Neural-network predictions for real and hypothetical materials.

Within ML-HSE, a lithium-site vacancy in Li2MgSi (P-43m, no. 215) (remark: further charges may be stable) is found to have a transition level above valence band (0/-1) of 0.00 eV.
Within ML-HSE, V on Cu's site in SrCuSF (P4/nmm) (remark: further charges may be stable) is found to have a transition level above valence band (0/-1) of 2.46 eV.
Within ML-DD-RSH-CAM, Rb vacancy in RbZn3InTe5 (P1) (remark: further charges may be stable) is found to have a transition level above valence band (0/-1) of 0.10 eV.
Arsenic on the germanium site in Sr2GeSe4 (Ama2, no. 40) was studied in ML-r2SCAN+rVV10 with HSE06 band edges (remark: further charges may be stable), where its transition level above valence band (0/-1) equals 1.96 eV.
Nitrogen on the oxygen site in sanbornite (BaSi2O5) was studied in ML-r2SCAN with HSE06 band edges (remark: further charges may be stable), where its transition level above valence band (0/-1) equals 2.61 eV.
Fluorine on the oxygen site in Sn(SeO3)2 (P21/c, no. 14) was studied in ML-HSE (remark: further charges may be stable), where its transition level above valence band (0/-1) equals 3.71 eV.
Lithium on the zinc site in Ba2ZnSi2O7 (C2/c, no. 15) was studied in ML-DD-RSH-CAM (remark: further charges may be stable), where its transition level above valence band (0/-1) equals 2.46 eV.
Oxygen on the fluorine site in TlAu2F7 (C2/c, no. 15) was studied in ML-HSE (remark: further charges may be stable), where its transition level above valence band (0/-1) equals 2.29 eV.
Nickel on the silver site in ordered Ba0.5Ca0.5AgTeF (P4mm, no. 99) was studied in ML-r2SCAN with HSE06 band edges (remark: further charges may be stable), where its transition level above valence band (0/-1) equals 1.82 eV.
A samarium-on-tantalum antisite defect in weberite-type Sm3TaO7 (Cmcm, no. 63) was studied in ML-r2SCAN with HSE06 band edges (remark: further charges may be stable; 4f levels left out), where its transition level above valence band (0/-1) equals 0.76 eV.
Interstitial Te in ScAgTe2 (P212121) was studied in ML-HSE (remark: further charges may be stable), where its transition level above valence band (0/-1) equals 0.85 eV.
An oxygen-site vacancy in NaTbSi2O6 (P21/c, no. 14) was studied in ML-r2SCAN with HSE06 band edges (remark: further charges may be stable; 4f levels left out), where its transition level above valence band (0/-1) equals 6.47 eV.
Within ML-HSE, Mg on In's site in In(SeO3)(OH) (P-1) (remark: further charges may be stable) is found to have a transition level above valence band (0/-1) of 0.90 eV.
Carbon on the oxygen site in AuAsO4 (C2/c, no. 15) was studied in ML-r2SCAN with HSE06 band edges (remark: further charges may be stable), where its transition level above valence band (0/-1) equals 2.91 eV.
Within ML-r2SCAN with HSE06 band edges, vanadium on the cobalt site in La8FeCo7O24 (Pnma, no. 62) (remark: further charges may be stable) is found to have a transition level above valence band (0/-1) of 2.52 eV.
Within ML-HSE, magnesium on the aluminum site in AlVO4 (P3121, no. 152) (remark: further charges may be stable) is found to have a transition level above valence band (0/-1) of 1.00 eV.
Magnesium on the yttrium site in YAsO4 (I41/amd, no. 141) was studied in ML-DD-RSH-CAM (remark: further charges may be stable), where its transition level above valence band (0/-1) equals 2.38 eV.
Within ML-HSE, vanadium on the tantalum site in LuTaO4 (C2/c, no. 15) (remark: further charges may be stable) is found to have a transition level above valence band (0/-1) of 2.98 eV.
Within ML-HSE, promethium on the molybdenum site in MoN2 (Fd-3m, no. 227) (remark: further charges may be stable; 4f levels left out) is found to have a transition level above valence band (0/-1) of 0.42 eV.
Within ML-r2SCAN+rVV10 with HSE06 band edges, potassium on the barium site in BaGaAlTe4 (P4/nbm, no. 125) (remark: further charges may be stable) is found to have a transition level above valence band (0/-1) of 0.08 eV.
Within ML-r2SCAN+rVV10 with HSE06 band edges, lithium on the cadmium site in ordered CdTe0.5Se0.5 (I-42d, no. 122) (remark: further charges may be stable) is found to have a transition level above valence band (0/-1) of 0.06 eV.
Tungsten on the tantalum site in Mg4RhTaO8 (Cmmm, no. 65) was studied in ML-r2SCAN with HSE06 band edges (remark: further charges may be stable), where its transition level above valence band (0/-1) equals 3.36 eV.
Within ML-HSE, iron on the germanium site in In2GeS4 (Pnma, no. 62) (remark: further charges may be stable) is found to have a transition level above valence band (0/-1) of 1.39 eV.
Within ML-HSE, cobalt on the oxygen site in MgAsO3 (P21/c, no. 14) (remark: further charges may be stable) is found to have a transition level above valence band (0/-1) of 3.94 eV.
Within ML-HSE, a fluorine-site vacancy in CH10AlFN2O6P2 (Cmcm, no. 63) (remark: further charges may be stable) is found to have a transition level above valence band (0/-1) of 6.10 eV.
Within ML-HSE, potassium on the barium site in Ba2MgSb2 (Ibam, no. 72) (remark: further charges may be stable) is found to have a transition level above valence band (0/-1) of 0.00 eV.
Magnesium on the scandium site in YScO3 (P63cm, no. 185) was studied in ML-r2SCAN with HSE06 band edges (remark: further charges may be stable), where its transition level above valence band (0/-1) equals 1.00 eV.
Within ML-HSE, an yttrium self-interstitial in Y4Zr3O12 (P-1, no. 2) (remark: further charges may be stable) is found to have a transition level above valence band (0/-1) of 5.46 eV.
Se vacancy in Na2HgGeSe3S (C2/m) was studied in ML-DD-RSH-CAM (remark: further charges may be stable), where its transition level above valence band (0/-1) equals 2.38 eV.
Within ML-r2SCAN+rVV10 with HSE06 band edges, an interstitial hydrogen atom in BaAg2GeSe4 (I222, no. 23) (remark: further charges may be stable) is found to have a transition level above valence band (0/-1) of 0.06 eV.
Al on Si's site in Ba5Si2N6 (P212121) was studied in ML-HSE (remark: further charges may be stable), where its transition level above valence band (0/-1) equals 0.58 eV.
Lithium on the mercury site in HgCd2Te2Se (Cmc21, no. 36) was studied in ML-DD-RSH-CAM (remark: further charges may be stable), where its transition level above valence band (0/-1) equals 0.01 eV.